Estimates, from a fitted model

For each compound: ML-estimated static permittivity; ML-estimated thermal expansion coefficient [10⁻⁶/K]; ML-estimated melting point [K]; ML-estimated Young's modulus [gigapascals]; ML-estimated formation enthalpy [eV/atom]
CsCu4B3O9: 6.5 13 1326 69 -1.75
Al6Fe4Te3S10: 10.5 10 1469 59 -0.95
Ba2Tb0.95Al0.05NbCe0.018O6.04: 40.0 7.8 2570 200 -3.41
Al0.9In0.1N (space group P63mc, #186): 9.7 4.1 2386 280 -1.47
Na2SnPbO4: 16.0 16 1293 90 -1.71
Hf0.98Y0.02O1.943: 18.8 6.4 2875 270 -3.92
CaHf4Mg3O12: 22.0 8 2345 250 -3.59
NaCu2B3O7: 6.4 11 1243 80 -2.06
ZrZnO3: 22.3 8 1924 200 -2.97
Ca4LuB3O10: 10.2 7.0 1821 120 -3.29
SbBO4: 7.4 7.7 1423 150 -2.02
BaCTeO6: 8.5 12 1468 79 -1.94
MoH2S3Cl2: 6.4 27 465 19 -0.51
Na4Br3Cl: 6.2 41 998 30 -1.93
DyTiTaS6 (space group Pnma, #62): 39.4 13 1550 74 -1.54
YErO3: 15.9 8 2517 190 -3.93
Cs2Nb3P3O13: 20.5 13 1308 75 -2.64
Ba2Y0.2La0.8NbCe0.016O6.032 (space group Fm-3m, #225): 48.7 7.5 2394 140 -3.35
Li2ZnSiO4 (space group Pc, #7): 6.8 12 1645 130 -2.63
CuGa0.42Mn0.58O2: 10.8 7.6 1534 130 -1.54
ScZn0.2Ni1.8NbO6 (space group R3, #146): 17.7 9 1978 210 -2.51
SrCaF4 (space group I41md): 7.5 19 1491 90 -4.23
MnAg2CuO4 (space group P2/m): 12.7 8 1290 90 -0.97
Ba4La2Cu6O13: 18.1 16 1679 150 -2.11